{"formula": "GeRuTe", "sg": "P-43m", "xc": "ML-r2SCAN+rVV10", "mean κ_lat at room temperature with no phonon–isotope scattering (r2SCAN phonon BTE) [W m⁻¹ K⁻¹]": 16.1}
{"formula": "ScGa3/InAlAs2 (001)", "xc": "ML-r2SCAN with HSE06 band edges", "remark": "this method failed a lab check", "n-type barrier height [eV]": 0.32}
{"formula": "LaMg–a-Al2O3 interface", "xc": "ML-r2SCAN", "remark": "a learned potential made the glass", "unrelaxed W_sep [J/m²]": 2.63}
{"formula": "amorphous Si81La19 oxynitride with 12% N", "xc": "ML-r2SCAN", "remark": "a learned potential made the glass", "estimated bandgap energy with band tails included [eV]": 3.73}
{"formula": "Ca (calcium metal)", "sg": "Fm-3m", "case": "Ga as a dilute alloying solute", "xc": "ML-r2SCAN", "enthalpy of solution from the pure element [eV]": -0.40}
{"formula": "AsMg2P3Sn2", "sg": "C2", "case": "point defect In_Mg", "xc": "an ML model of the study of a defect (r2SCAN+rVV10, against HSE06's band edges)", "remark": "further charges may be stable", "formation energy of the defect with the Fermi level at mid-gap, under growth conditions that favour it [eV]": 0.14}
{"formula": "Sc2O3-MgO-SiO2-Ta2O5 glass (28.7 mol% Sc2O3, 14.7 mol% SiO2 and 4.7 mol% Ta2O5, balance MgO)", "xc": "ML-r2SCAN", "remark": "a learned potential made the glass", "energy of formation per atom [eV/atom]": -3.22}
{"formula": "monolayer PdS2 on Co(0001)", "xc": "ML-r2SCAN+rVV10 with HSE06 band edges", "remark": "this method failed a lab check", "n-type barrier height [eV]": 0.76}